Formula	Space group	Case	Theory	Remark	Result
SiAsS glass (atomic ratio Si:As:S = 20:19:61)	-	-	ML-r²SCAN+D3	a learned potential made the glass	ΔEf -0.40 eV/atom
NaTaO₃/BaTiO₃ heterostructure on a (001) LaScO₃ substrate	-	-	an ML model of a dielectric-dependent hybrid + spin-orbit coupling	this method failed a lab check	conduction band offset of BaTiO₃ with respect to NaTaO₃ -0.49 eV
GaAsP (P content 12.5%)/HgZnS (Hg content 37.5%) heterostructure on a (001) GaAs substrate	-	-	ML-HSE06 + spin-orbit coupling	this method failed a lab check	conduction band offset of Hg₀.₃₇₅Zn₀.₆₂₅S with respect to GaAs₀.₈₇₅P₀.₁₂₅ -0.60 eV
β-Al₁.₂₅In₀.₂₅Ga₀.₅O₃/β-AlIn₀.₂₅Ga₀.₇₅O₃ heterostructure on a (010) β-Al₀.₅Ga₁.₅O₃ substrate	-	-	an ML model of a dielectric-dependent hybrid + spin-orbit coupling	this method failed a lab check	conduction band offset of β-AlIn₀.₂₅Ga₀.₇₅O₃ with respect to β-Al₁.₂₅In₀.₂₅Ga₀.₅O₃ -0.14 eV
I4/mmm In(110) on I4/mcm SrS2(001)	-	-	ML-r²SCAN+rVV10 with HSE06 band edges	this method failed a lab check	electron barrier height 1.48 eV
Th2Co11Ni6	R-3m	-	ML-r²SCAN	-	bulk resistivity at room temperature 31.4 uOhm cm
amorphous Si71Al15Ta14 oxynitride with 17% N	-	-	ML-HSE06	a learned potential made the glass	predicted band gap including tail states 3.92 eV
Lu2RuO5	Pnma	-	ML-r²SCAN	-	heat of formation -2.82 eV/atom
(010) ZrV₂Ga₅Cu₁₁ surface	Cmmm, orthorhombic	-	ML-RPBE	-	CO adsorption energy (RPBE) -0.99 eV
Cs₃As₄OBr₂Cl₄F₇	P1, triclinic	-	ML-HSE06	without LO-TO splitting	highest-frequency Γ mode without LO–TO splitting 806 cm-1
amorphous Si71B23C6 at 2.310 g/cm³	-	-	ML-r²SCAN+rVV10	a learned potential made the glass	tensile modulus 131 GPa
Fe₂SbP	R3̄m, rhombohedral	-	ML-r²SCAN	-	predicted band-gap energy 0.00 eV
MoPd₂	Immm, orthorhombic	Mo/Pd site exchange, charge: 0	ML-r²SCAN	-	energy cost of swapping two nearby atoms 1.14 eV
Sr₀.₅Pb₀.₅TiO₃/PbSnO₃ heterostructure on a (001) SrTiO₃ substrate	-	-	an ML model of a dielectric-dependent hybrid + spin-orbit coupling	this method failed a lab check	conduction band offset of PbSnO₃ with respect to Sr₀.₅Pb₀.₅TiO₃ 0.12 eV
Ti2Cr4Si5	Ibam	(010) surface	ML-r²SCAN	-	work function Φ 4.60 eV
Cs₅Mo₄AsO₁₆	P1̄, triclinic	-	ML-r²SCAN	-	predicted band-gap energy 3.72 eV
(100) HfSc₃ surface	Pm3̄m, cubic	-	ML-r²SCAN	-	meta-GGA (r2SCAN) adsorption energy for *O -3.88 eV
ThTe₃ bilayer	-	-	ML-r²SCAN+rVV10	this method failed a lab check	W_sep 0.294 J/m^2
FrCs₇Si₄H₂₀F₄	I4mm, tetragonal	-	ML-r²SCAN	-	mh 2.09 mₑ
Al₂₂.₆Sc₁₀Mg₉.₂O₅₈.₂ glass	-	-	an ML model of a learned potential	-	specific mass 3.16 g cm⁻³
amorphous Zr56Si44 oxide	-	-	ML-r²SCAN	a learned potential made the glass	static dielectric constant 12.2
MgSTe (Te content 25%)/In₀.₂₅Al₀.₇₅As₀.₁₈₇₅Sb₀.₈₁₂₅ heterostructure on a (001) InP substrate	-	-	ML-HSE06 + spin-orbit coupling	this method failed a lab check	valence band offset of MgS₀.₇₅Te₀.₂₅ with respect to In₀.₂₅Al₀.₇₅As₀.₁₈₇₅Sb₀.₈₁₂₅ -1.89 eV
SrCN₂(112̄0)/LiZnN(110) heterojunction	-	-	ML-r²SCAN+rVV10 with HSE06 band edges	-	valence band offset of SrCN₂ with respect to LiZnN -1.63 eV
GaAsSb (Sb content 37.5%)/CdSSe (Se content 37.5%) heterostructure on a (001) GaAs₀.₅Sb₀.₅ substrate	-	-	ML-HSE06 + spin-orbit coupling	this method failed a lab check	conduction band offset of CdS₀.₆₂₅Se₀.₃₇₅ with respect to GaAs₀.₆₂₅Sb₀.₃₇₅ -0.38 eV
film of K₂S(111) on ilmenite-type CaSnO₃(0001)	-	-	ML-r²SCAN+rVV10	this method failed a lab check	ideal work of separation 0.83 J/m^2
film of Hf₅Te₄(110) on Cr₂ScC(0001) (P6₃/mmc)	-	-	ML-r²SCAN+rVV10	this method failed a lab check	ideal work of separation 2.30 J/m^2
La5AlS9	P-1	-	ML-HSE06	-	predicted band-gap energy 2.93 eV
Al₂₂Si₁₁La₆.₃O₅₃.₅N₇.₃ glass	-	-	ML-r²SCAN	a learned potential made the glass	predicted band gap including tail states 3.53 eV
Ag₄B₄TeSe₇	Cc, monoclinic	-	ML-HSE06	-	low-frequency dielectric constant 9.2
Lu₄Al₆CuAu	Pbam, orthorhombic	-	ML-r²SCAN	-	predicted band-gap energy 0.00 eV
In0.125Ga0.875As/Al0.5625Ga0.4375As0.9375Sb0.0625 on GaAs(001)	-	-	ML-HSE06 + spin-orbit coupling	this method failed a lab check	conduction band offset of Al₀.₅₆₂₅Ga₀.₄₃₇₅As₀.₉₃₇₅Sb₀.₀₆₂₅ with respect to In₀.₁₂₅Ga₀.₈₇₅As 0.46 eV
ZrAs/diamond(111) interface	-	-	ML-r²SCAN with HSE06 band edges	this method failed a lab check	electron barrier height 4.11 eV